# Machine-learning estimates for known or invented materials

compound; system; functional; heat of solution from its element [eV]
W (tungsten); dilute Ag impurity; ML-DFT (r2SCAN); 2.68
omega-hafnium; dilute Ga impurity; ML-DFT (r2SCAN); -0.55